Estimates, from a fitted model

# ML-estimated band gap [eV]; ML-estimated thermal conductivity κ [W/(m K)]; ML-estimated formation enthalpy [eV/atom]; ML-estimated Debye temperature Θ_D [K]; ML-estimated atomic volume Ω [Å³/atom]
RbErTe2 is 2.4 1.59 -1.6 175 36.2
RbAg12SbS9 is 1.3 0.237 -0.25 158 21.6
La2Bi4TeCl2O10 is 2.7 0.88 -2.0 248 17.45
CeKP2H2CO7 is 3.8 1.96 -2.3 378 12.96
MgNaSbSe3 is 1.7 0.76 -0.9 207 25.4
Zn0.97Ge0.03Al4As4S is 2.2 10.8 -0.67 360 22.2
TlCu1.79Fe0.21Se2 is 0.74 1.55 -0.27 159 21.4
NaO7S2Ta is 4.2 2.04 -2.0 311 13.66
Li9Y5As6H2Se26 is 1.5 0.94 -1.0 217 23.0
Pr0.05Ce0.95O2 is 3.2 9.2 -3.8 449 13.34
La2F2Cl (C2/c) is 1.1 2.79 -3.2 266 21.7
SrO3H4 is 6.3 2.81 -1.7 393 9.52
Li0.4Na0.6TaO3 is 4.2 2.74 -2.9 492 11.55
Ni(HSeO4)2 is 3.9 2.50 -1.0 354 11.73
BiOBr0.01I0.99 is 1.8 1.05 -1.0 146 24.4
H4Sr3C4Cl4O4 is 5.4 1.24 -1.6 292 14.99